Estimates for ideal, clean interfaces

Pnma TiSi(001) on I-43d Y2C3(110) by surrogate r2SCAN+rVV10 => work per unit area to separate the interface into two free surfaces 2.66 J m-2
Pnma HfSi(110) on P-3m1 Mg3Nb6O11(11-20) by surrogate r2SCAN+rVV10 (remark: this method failed a lab check: work of separation) => work per unit area to separate the interface into two free surfaces 1.94 J m-2
P6/mmm YSi2(10-10) on a Fm-3m Ir(110) substrate by surrogate r2SCAN+rVV10 => work per unit area to separate the interface into two free surfaces 5.02 J m-2
P6/mmm AlB2(10-11) on F-43m GaSb(100) by surrogate r2SCAN+rVV10 (remark: this method failed a lab check: work of separation) => work per unit area to separate the interface into two free surfaces 1.23 J m-2
Cmcm CaTi2O4(001) on Fm-3m Pd(100) by surrogate r2SCAN+rVV10 => work per unit area to separate the interface into two free surfaces 2.25 J m-2
Pm-3m TaIr3(111) on a R-3m GaGeTe(0001) substrate by surrogate r2SCAN+rVV10 (remark: this method failed a lab check: work of separation) => work per unit area to separate the interface into two free surfaces 1.11 J m-2
I4/m CsAgO(100) on R-3 CaSnF6(01-12) by surrogate r2SCAN+rVV10 => work per unit area to separate the interface into two free surfaces 0.76 J m-2
Im-3m Nb(110) on a P6/mmm ThNi2(10-10) substrate by surrogate r2SCAN+rVV10 => work per unit area to separate the interface into two free surfaces 4.6 J m-2
I4/mmm Nd2O2Te(103) on a F-43m LiZnN(110) substrate by surrogate r2SCAN+rVV10 => work per unit area to separate the interface into two free surfaces 0.98 J m-2
R-3 Mo3Te4(10-11) on a P212121 ZnO2H2(001) substrate by surrogate r2SCAN+rVV10 (remark: this method failed a lab check: work of separation) => work per unit area to separate the interface into two free surfaces 0.79 J m-2
R-3m SrZrN2(10-14) on a P-421m AgYTe2(100) substrate by surrogate r2SCAN+rVV10 => work per unit area to separate the interface into two free surfaces 0.51 J m-2
Fm-3m CsF(100) on a R3c LiNbO3(11-20) substrate by surrogate r2SCAN+rVV10 => work per unit area to separate the interface into two free surfaces 0.61 J m-2